At the ML-r²SCAN shifted to the HSE06 gap level, trigonal BaThV2O8 (P-3m1, trigonal) shows an onset of direct absorption at 1 per μm of 5.2 eV.
According to ML-r²SCAN+U shifted to the HSE06 gap, triclinic Li12W5O17 (P-1, triclinic) has an onset of direct absorption at 1 per μm of 1.8 eV.
At the ML-r²SCAN shifted to the HSE06 gap level, CuZnAuO4 (Imma) shows an onset of direct absorption at 1 per μm of 1.9 eV.
At the ML-r²SCAN+U+rVV10 shifted to the HSE06 gap level, monoclinic V2S2(SH)3 (C2, monoclinic) shows an onset of direct absorption at 1 per μm of 1.9 eV.
According to ML-r²SCAN+rVV10 shifted to the HSE06 gap, tetragonal SrEuSe2 (P4/mmm, tetragonal) has an onset of direct absorption at 1 per μm of 1.8 eV.
According to ML-r²SCAN shifted to the HSE06 gap, triclinic Rb3Sb4O10(BO3) (P-1, triclinic) has an onset of direct absorption at 1 per μm of 4.4 eV.
At the ML-r²SCAN shifted to the HSE06 gap level, tetragonal CuGa2PS2 (I-4m2, tetragonal) shows an onset of direct absorption at 1 per μm of 1.7 eV.
According to ML-r²SCAN+U shifted to the HSE06 gap, rhombohedral ZnCr2SnO6 (R3, rhombohedral) has an onset of direct absorption at 1 per μm of 4.2 eV.